Estimated by a model fitted to DFT

When the Ba_Zr substitutional defect in the first coordination shell of a single Sr atom replacing Zr in monoclinic ZrO2 (P21/c) is calculated with estimated HSE06 (remark: shallow levels aren't counted), the transition level for 0/-2 relative to the VBM is 1.59 eV.

We ran estimated HSE06 on a nearest-neighbor pair of an O interstitial and a S atom occupying an O site in β-Ga2O3 (remark: shallow levels aren't counted) and found that its thermodynamic charge transition level (+5/+4) from the valence band is 0.45 eV.

We ran ML-estimated HSE06 on the Si_B substitutional defect in the first coordination shell of a single C atom replacing B in zinc-blende BN (remark: shallow levels aren't counted) and found that its 0/-2 level below the conduction band minimum is 0 eV.

When N-site Mn with an adjacent N vacancy in TaN (WC-type) is calculated with ML-predicted r2SCAN, the energy barrier for diffusion (excluding formation) is 4.59 eV.

We ran surrogate HSE06 on a single As atom replacing Zr paired with the S_O substitutional defect at nearest-neighbour distance in HfZrO4 (Pc) (an ordered alloy) (remark: shallow levels aren't counted) and found that its ε(+1/-1) above the valence band maximum is 3.63 eV.

When the +4 state of W(i) in polar orthorhombic HfO2 is calculated with ML-r2SCAN, the diffusion barrier is 2.56 eV.

When the first-neighbour pair formed by one As atom in place of a host In atom and Sb occupying one In site in cubic InP (F-43m) is calculated with ML-HSE06, the binding energy at E_F = mid-gap is 0.13 eV.

When a C_Al substitution next to substitutional O on the N sublattice in wurtzite AlN is calculated with ML-estimated HSE06 (remark: shallow levels aren't counted), the +1/0 thermodynamic level below the CBM is 2.29 eV.

We ran ML-HSE06 on B on La's site next to Cl on O's site in hexagonal La2O3 and found that its energy released by the reaction B_La(+2) + Cl_O(+1) → B_La–Cl_O(+3) is 1.43 eV.

We ran ML-estimated HSE06 on W at an Al site paired with interstitial O in theta-Al2O3 (C2/m) (remark: shallow levels aren't counted) and found that its E(-1/-2) − E_VBM is 5.8 eV.

We ran ML-predicted HSE06 on the Ge-on-Zn substitution and substitutional Re on the Zn site on neighbouring sites in wurtzite ZnO (P63mc) and found that its fixed-charge binding energy (q = +5) is -2.26 eV.

We ran surrogate r2SCAN on Ti_i [0] in SiC (4H) and found that its diffusion barrier is 2.66 eV.